Please note that all values here are machine-learned estimates of the indicated method's results, not actual calculations or measurements. Some random noise has been added.

For the interface between nickel monoaluminide (110) and β-YF3-type yttrium fluoride (010) containing C at 0.38 monolayer coverage (remark: not checked against measurements), the estimated r²SCAN work of separation (relaxed, with the impurity staying on whichever surface gives the lower energy) is 0.47 J/m².
Based on estimated r²SCAN, the relaxed work of separation (impurity left on the energetically preferred surface) for an overlayer of copper(111) on rhombohedral trifluoride-type aluminum fluoride (01-12) with F impurities at 5.6e14 cm⁻² at the buried interface (remark: not checked against measurements) is estimated at 1.3 J/m².
For a system consisting of gold(001) in contact with rhombohedral MoB2-type molybdenum diboride (10-14) across an interface containing O at 5.7 atoms per nm² (remark: this method has passed no lab check, and failed one on pairs that react), the estimated r2SCAN+rVV10 interfacial work of separation (both surfaces relaxed, impurity retained by the one that binds it more strongly) is 0.9 J/m².
The relaxed separation work that estimated r²SCAN assigns to tantalum(110) on hafnium oxide (001) (tetragonal zirconia type) with 2.6e14 atoms/cm² of N where the two meet (remark: not checked against measurements) is 1.73 J/m².
The predicted relaxed work of adhesion for an overlayer of iridium(111) on delafossite-type PtCoO2(01-12) with Al at 0.42 monolayer coverage at the buried interface (remark: this method has passed no lab check, and failed one on pairs that react), using estimated r2SCAN+rVV10, is 2.9 J/m².
The work of separation (relaxed separated slabs minus the joined interface, per unit area, with the impurity on its preferred side) that estimated r²SCAN assigns to silver(111) bonded to rutile-type iridium oxide (100) with N at a coverage of 1 ML in between (remark: not checked against measurements) is 0.32 J/m².
For the relaxed work of adhesion of the interface between molybdenum(110) and orthorhombic perovskite-type lanthanum scandate (010) containing 13.8 atoms of B per square nanometre (remark: this method failed a lab check: a work of adhesion's change between two substrates), estimated r2SCAN+rVV10 yields 2.25 J/m².
The estimated r²SCAN result for the relaxed work of separation (cost per unit area of detaching the film, with the impurity on the more favourable face) of tantalum(110) on N-terminated ε-Fe2N-type ditantalum nitride (-12-11) with C at a coverage of 0.38 ML trapped beneath the film (remark: not checked against measurements) is 3.90 J/m².
This section concerns niobium(110) bonded to wurtzite-type gallium nitride (10-10) with B at a coverage of 0.17 ML in between (remark: this method failed its lab check), whose relaxed work of separation (cost per unit area of detaching the film, with the impurity on the more favourable face) in estimated r2SCAN+rVV10 is 3.2 J/m².
The estimated r2SCAN+rVV10 prediction for the relaxed work of separation (cost per unit area of detaching the film, with the impurity on the more favourable face) of CuAu(101) on rock salt-type tantalum carbide (001) with 10.1 atoms of S per square nanometre where the two meet (remark: this method has passed no lab check, and failed one on pairs that react) is 1.3 J/m².
Within estimated r2SCAN+rVV10, the interfacial work of separation (both surfaces relaxed, impurity retained by the one that binds it more strongly) for an interface holding 4.2 atoms of H per square nanometre between palladium(111) and Pt-terminated delafossite-type PtCoO2(0001) (remark: this method has passed no lab check, and failed one on pairs that react) comes to 3.86 J/m².
With exchange and correlation described by estimated r2SCAN+rVV10, the interfacial work of separation (both surfaces relaxed, impurity retained by the one that binds it more strongly) for the interface between platinum(001) and O-terminated delafossite-type PdCoO2(0001) containing B at 7.3 atoms per nm² (remark: this method has passed no lab check, and failed one on pairs that react) is 3.2 J/m².
For the interfacial work of separation for a layer of nickel(001) on a substrate of β-NaFeO2-type lithium gallate (010) with H at a coverage of 0.67 ML sandwiched between them (remark: this method failed a lab check: a work of adhesion's change between two substrates), the estimated r2SCAN+rVV10 value is about 1.3 J/m².
Question: For the platinum(001)/delafossite-type PtCoO2(11-20) interface after the addition of a sheet density of 5.8e14 Mg atoms per cm² (remark: not checked against measurements), what is the impurity-modified work of separation in estimated r²SCAN? Answer: 2.4 J/m².
